| Formula | Symmetry | System | Functional | Remark | Result |
|---|---|---|---|---|---|
| Ba2FeHf3Ge4 | P-4m2 | - | ML-r²SCAN | - | plasma frequency 2.01 eV |
| Ba4RhTaO8 | Cmmm | W_Ta center | ML-HSE | further charges may be stable | ε(+1/0) − E_v 2.26 eV |
| (0001)-oriented Sr2Hf6N9 surface | P-31m | - | an ML model of the study of adsorption in HSE06 (starting from r2SCAN+rVV10's structures) | - | HSE06 ΔE_ads(O) -0.37 eV |
| K2Rb6Fe2S7 | Imm2 | - | ML-r²SCAN | without LO-TO splitting | maximum zone-center phonon frequency (no LO-TO splitting) 356 cm-1 |
| Fm-3m NaCl(100) on Fm-3m ThO2(111) | - | - | ML-r2SCAN+rVV10 | this method failed a lab check | work of separation 0.43 J m-2 |
| InAlP (In content 87.5%)/InAsP (P content 50%), (001) orientation, at the in-plane lattice constant of In0.3125Al0.6875As | - | - | ML-HSE06 with spin–orbit coupling | this method failed a lab check | conduction band discontinuity ΔE_c (positive if higher in InAs0.5P0.5) -0.41 eV |
| Na2O(111) deposited on monoclinic Al2O3(100) | - | - | ML-r2SCAN+rVV10 | this method failed a lab check | work of separation 0.61 J m-2 |
| I4/mcm V5Si3(101) on Pm-3m YB6(110) | - | - | ML-r2SCAN+rVV10 | this method failed a lab check | work of separation 3.87 J m-2 |
| (021)-oriented F4FeIn2Al surface | Pbam | - | ML-r2SCAN+rVV10 | - | surface energy per unit area 0.44 J m-2 |
| melt-quenched amorphous silicon bismuth germanium oxide (Bi/(Si+Bi+Ge) = 0.3, Ge/(Si+Bi+Ge) = 0.11) | - | - | ML-r2SCAN+rVV10 | a learned potential made the glass | density (d) 4.52 g/cm^3 |
| Sn2BAs | I-42d | interstitial arsenic diffusion, path: the easiest | ML-r2SCAN on a learned potential's paths | - | diffusion energy barrier 0.63 eV |
| melt-quenched amorphous Se-Ti-S-Ge (30 at.% Ti, 21 at.% S and 16 at.% Ge, balance Se) | - | - | ML-r2SCAN+rVV10 | a learned potential made the glass | density (d) 4.20 g/cm^3 |
| Nd4Si2PO8Cl | P2_1/m | - | ML-r²SCAN | - | formation energy per atom -3.25 eV/atom |
| BAs(110)–Er2Pt interface | - | - | ML-r2SCAN with HSE06 band edges | this method failed a lab check; 4f levels left out | n-type Schottky barrier height 1.46 eV |
| a-Fe-B-Zr (18 at.% B and 13 at.% Zr, balance Fe) | - | - | ML-r²SCAN | a learned potential made the glass; the modulus is about 15% above a fully relaxed glass's | tensile modulus 148 GPa |
| melt-quenched amorphous Si-Ge (39 at.% Ge, balance Si) | - | - | ML-r²SCAN | a learned potential made the glass | low-frequency dielectric constant 16.9 |
| BP(111)B with a GdTaO4(010) overlayer, lattice match 2 | - | - | ML-r2SCAN+rVV10 with HSE06 band edges | 4f levels left out | valence band discontinuity ΔE_v (positive if higher in GdTaO4) -3.93 eV |
| PbReO4F | P-1 | - | ML-HSE | - | estimated band gap 4.52 eV |
| BaYO3 | Fm-3m | - | ML-r²SCAN | - | formation energy per atom -3.02 eV/atom |
| 4H-SiC(000-1)–HfMo2 interface | - | - | ML-r²SCAN | - | energy per unit interface area 0.60 J m-2 |
| ZnS(110)–TaB interface | - | - | ML-r²SCAN | - | energy per unit interface area 1.77 J m-2 |
| Si4Ge2Bi | I4/mcm | - | ML-r²SCAN | - | resistivity ρ at 300 K 37.1 μΩ·cm |
| Sr6SmTh6Sc3O24 | Ia-3d | - | ML-HSE | 4f levels left out | estimated band gap 4.96 eV |
| P4/mmm CuAu(001) on P3121 BeF2(10-11) | - | - | ML-r2SCAN+rVV10 | this method failed a lab check | work of separation 0.60 J m-2 |